Within ML-r2SCAN+rVV10, amorphous Si8Ge7Sb64Se21 (remark: a learned potential made the glass) is found to have a Young's modulus E of 28.7 GPa.
Within an ML model of a dielectric-dependent hybrid + spin-orbit coupling, the SrZrO3–Ba0.5Pb0.5Hf0.25Ti0.75O3 heterointerface on LaScO3(001) (remark: this method failed a lab check) is found to have a CBO (second layer − the first layer) of -1.99 eV.
Within ML-DFT-r2SCAN, MoAl2Ca3O9 in P-3m1, No. 164 (remark: without LO-TO splitting) is found to have a highest-frequency Γ mode without LO–TO splitting of 890 cm⁻¹.
Within ML-DFT-r2SCAN, amorphous SiO2/HfO2 with a mixed-oxide dipole layer (50% Ce, 50% P) (remark: a learned potential made the glass; this method failed a lab check; the HfO2 is largely crystalline) is found to have a V_t shift of -0.584 V.
Within ML-r2SCAN+rVV10, single-layer PtSe2 contacted by AuBi2 is found to have an unrelaxed separation energy per unit area of 0.43 J m⁻².
amorphous Au61Sr29Al10 oxide was studied in ML-DFT-r2SCAN (remark: a learned potential made the glass), where its static dielectric constant ε_0 equals 12.8.
Within ML-r2SCAN with HSE06 band edges, Sc3CoC4 in contact with H-terminated diamond(110) (remark: this method failed a lab check) is found to have an n-SBH of 4.80 eV.
Within ML-r2SCAN+rVV10, amorphous silicon-hydrogen (59 at.% Si and 41 at.% H, 2.090 g/cm3) (remark: a learned potential made the glass) is found to have a Young's modulus E of 77 GPa.
P2/c GdTaO4(001)/Pca21 HfO2(210) was studied in ML-r2SCAN+rVV10 with HSE06 band edges (remark: 4f levels left out), where its VBO (film − the substrate) equals -0.58 eV.
Within ML-DFT-HSE06, AgGe2GaS4 in I-42m is found to have a high-frequency dielectric constant ε_∞ of 7.89.
Within ML-r2SCAN with HSE06 band edges, a vacant O site (Va_{O}) in Sc2O3 in Ia-3, No. 206 (remark: further charges may be stable) is found to have an E(0/+) - E_VBM of 4.13 eV.
HfBaS3 in Pnma, No. 62 was studied in ML-r2SCAN+rVV10, where its isotropic average of the lattice thermal conductivity tensor at 300 K without isotopic disorder (phonon Boltzmann equation, r2SCAN meta-GGA) equals 1.98 W/m-K.
Within an ML model of the study of a defect (r2SCAN+rVV10, against HSE06's band edges, with one trapped carrier's self-interaction removed), a Gd-for-Cd substitution (Gd_{Cd}) in BeZnCd2S4 in I-4, No. 82 (remark: further charges may be stable) is found to have a ΔE_f of the defect at midgap under optimal growth conditions for its formation of 0.70 eV.
Cu diffusion via vacancies in NiCu2SiS4 in I-42m, No. 121 (ion charge: 1, path: the easiest) was studied in ML-r2SCAN on a learned potential's paths, where its migration energy barrier equals 0.79 eV.
the Fm-3m Co2FeGa(100)/P42/mnm RuIn3(100) interface was studied in ML-r2SCAN+rVV10 with HSE06 band edges (remark: this method failed a lab check), where its n-SBH equals 0.18 eV.
Within ML-r2SCAN+rVV10, amorphous Nb0.68Te0.32O2.34 (remark: a learned potential made the glass) is found to have a Young's modulus E of 61 GPa.